A fitted model's guesses for known or invented materials.

When Au4MoO4 in I4/mmm is calculated with ML-DFT-r2SCAN, the bulk modulus is 95 GPa.
We ran ML-r2SCAN+rVV10 with HSE06 band edges on the Ag(100)/PrOCl(001) interface (remark: this method failed a lab check; 4f levels left out) and found that its Schottky barrier Φ_n is 1.7 eV.
We ran ML-r2SCANh on HgTiWO6 in P2/m (remark: without LO-TO splitting) and found that its highest Γ-point phonon frequency is 902 cm^-1.
We ran ML-DFT-HSE06 on the (11-22) surface plane of Mg8ZnSb6 in P6_3/mcm (from the bulk band edges) and found that its IP is 4.4 eV.
When the (30-2) surface of Fe7Co3Al10 in P2/m is calculated with ML-DFT-r2SCAN, the electron work function is 4.7 eV.
We ran ML-r2SCAN with HSE06 band edges on ErH2 on AlN(10-10) (remark: this method failed a lab check; 4f levels left out) and found that its Schottky barrier Φ_n is 2.2 eV.
We ran ML-DFT-r2SCAN on the (111) surface of Sc2Ti2O7 in C2/m (from the bulk band edges) and found that its IP is 7.0 eV.
We ran ML-DFT-r2SCAN on non-crystalline indium magnesium aluminum oxide (In0.63Mg0.24Al0.13O1.38) (remark: a learned potential made the glass) and found that its dielectric constant κ (static) is 14.